{"compound": "ZnCdS2", "space_group": "P-4m2", "system": "Cd migration by the interstitial mechanism, charge: 2, path: the easiest", "method": "ML-HSE06 on a learned potential's paths", "migration barrier [eV]": 0.55}
{"compound": "Sm3YBeCu10Pb6", "space_group": "P4/mmm", "system": "(110) surface", "method": "an ML model of the study of adsorption in HSE06+D4 (starting from r²SCAN's structures)", "adsorption energy of H by HSE06+D4 [eV]": -0.76}
{"compound": "Zn4CdHg3Pt4", "space_group": "No. 166", "system": "(0001)-oriented surface", "method": "ML-RPBE", "adsorption energy of OH by RPBE [eV]": 0.94}
{"compound": "CoSb on amorphous HfO2", "method": "ML-r2SCAN", "remark": "a learned potential made the glass; this method failed a lab check", "effective work function [eV]": 4.79}